Task: estimate the ML-r2SCAN on a learned potential's paths result for F migration by the vacancy mechanism in Bi(TeO3)F in P21/m (charge: -1, path: the easiest).
Answer: migration energy 0.51 eV

Q: What does ML-r2SCAN+rVV10 give for I-4 ZnIn2Se4(100) on Pmc21 AlGaN2(100) [wurtzite (11-20)] (remark: this method failed a lab check)?
A: The ideal work of separation is 0.49 J m-2.

Task: estimate the ML-r²SCAN result for monoclinic Bi(OH)2F(101) surface in P21/c.
Answer: ionisation energy 6.22 eV

Task: estimate the ML model of a dielectric-dependent hybrid with spin–orbit coupling result for LaAl0.5Y0.5O3/YScO3 on GdScO3(001) (remark: this method failed a lab check).
Answer: band offset CBM(second layer) − CBM(first layer) -0.05 eV

Q: What does ML-r2SCAN and r2SCAN+rVV10 give for orthorhombic barium erbium silver telluride BaErAgTe3 in Cmcm?
A: The static dielectric constant is 15.7.

Q: What does an ML model of a dielectric-dependent hybrid with spin–orbit coupling give for Sr0.5Pb0.5Sn0.75Ti0.25O3/KTaO3 on Ba0.5Sr0.5TiO3(001) (remark: this method failed a lab check)?
A: The band offset VBM(first layer) − VBM(second layer) is 0.88 eV.

Task: estimate the ML-r2SCAN+rVV10 result for amorphous SiB0.268C0.927N0.244 (ρ = 2.341 g/cm³) (remark: a learned potential made the glass).
Answer: E_form 0.09 eV atom⁻¹

Q: What does ML-HSE06 with spin–orbit coupling give for the AlAsSb (Sb fraction 0.125)/AlP heterojunction on a (001) GaAs substrate (remark: this method failed a lab check)?
A: The band offset CBM(second layer) − CBM(first layer) is -0.41 eV.

Q: What does ML-r²SCAN give for monoclinic silver thallium fluoride Ag4TlF7 in C2/m?
A: The conduction-band effective mass is 0.54 m₀.

Q: What does ML-r2SCAN+rVV10 with HSE06 band edges give for CuAu(101) bonded to SrO-ended cubic perovskite-type SrTiO3(001)?
A: The electron injection barrier is 1.51 eV.

Q: What does ML-r2SCAN+rVV10 give for W(110) on GeO2(110) (rutile structure) (remark: this method failed a lab check)?
A: The ideal work of separation is 2.04 J m-2.

Q: What does ML-r2SCAN+rVV10 give for orthorhombic CrAsSe(111) surface in Pca21 (from the bulk band edges)?
A: The ionisation energy is 5.35 eV.

Q: What does ML-r2SCAN with HSE06 band edges give for a TaIr3/Cd2SeTe(001) Schottky contact (remark: this method failed a lab check)?
A: The electron injection barrier is 0.22 eV.

Task: estimate the ML-GGA-PBEsol result for tetragonal hafnium tungsten zinc nitride HfW2ZnN in P4/nmm.
Answer: G 114 GPa

Task: estimate the ML-HSE06+D3 result for monoclinic mercury cadmium sulfide HgCd2S3 in Cc.
Answer: predicted E_g 1.59 eV

Task: estimate the ML-HSE result for orthorhombic Ba3SrCaMo3O12 in Immm.
Answer: predicted E_g 0.29 eV

Task: estimate the ML-r2SCAN+rVV10 with HSE06 band edges result for AgMg(110) bonded to SiO2(0001) (quartz type).
Answer: electron injection barrier 1.82 eV

Task: estimate the ML-PBE0 result for CsAgCl2 in P-1.
Answer: predicted E_g 4.71 eV

Task: estimate the ML-r²SCAN result for orthorhombic Ba15Ca2YAl6Zn3 in Fmm2.
Answer: G 10.4 GPa

Task: estimate the ML-r2SCAN+rVV10 result for KRb6TlGa8O16 in P21/c.
Answer: predicted E_g 3.59 eV

Task: estimate the ML-r²SCAN result for the (010) surface of YSbO4 in Cmmm.
Answer: ionisation energy 7.34 eV

Q: What does ML-r2SCAN+rVV10, without spin-orbit coupling, averaged at 300 K, over all directions give for hexagonal Al2W6Se4S11 in P63/mmc?
A: The average hole effective mass is 1.00 m₀.

Task: estimate the ML-r²SCAN result for tetragonal YMnPO in P4/nmm.
Answer: conduction-band effective mass 3.9 m₀

Task: estimate the ML-r²SCAN result for Ag2Se3S in Pm.
Answer: bulk modulus K 47.6 GPa

Q: What does ML-r²SCAN give for tetragonal lithium lead samarium oxide LiPbSmO4(110) surface in P4122 (remark: 4f levels left out)?
A: The ionisation energy is 5.69 eV.

Task: estimate the ML-HSE06 with spin–orbit coupling result for the InGaP (In fraction 0.5)/GaP heterojunction on a (001) In0.25Ga0.75P substrate (remark: this method failed a lab check).
Answer: band offset CBM(second layer) − CBM(first layer) -0.11 eV

Q: What does an ML model of a dielectric-dependent hybrid with spin–orbit coupling give for CaZrO3/Ba0.5Pb0.5Hf0.25Ge0.75O3 on CaTiO3(001) (remark: this method failed a lab check)?
A: The band offset VBM(first layer) − VBM(second layer) is -0.95 eV.

Task: estimate the ML-r²SCAN result for amorphous SiO2/HfO2 with a mixed-oxide dipole layer (50% Ho, 50% Sc) (remark: a learned potential made the glass; this method failed a lab check; the HfO2 is largely crystalline).
Answer: ΔV_th -0.247 V

Task: estimate the ML-r²SCAN result for amorphous SiO2/HfO2 with a mixed-oxide dipole layer (75% Ca, 25% In) (remark: a learned potential made the glass; this method failed a lab check; the HfO2 is largely crystalline).
Answer: ΔV_th -0.733 V

Q: What does ML-r2SCAN+rVV10 give for P4/nmm NaMgAs(001) on P63mc ZnO(10-10) (remark: this method failed a lab check)?
A: The ideal work of separation is 0.93 J m-2.

Task: estimate the ML-r2SCAN+rVV10 result for orthorhombic cerium europium chromium oxide CeEuCr2O6 in Imm2.
Answer: bulk modulus K 198 GPa

Task: estimate the ML-r²SCAN result for the AuMg/amorphous Al2O3 interface (remark: a learned potential made the glass).
Answer: unrelaxed work of separation 1.65 J m-2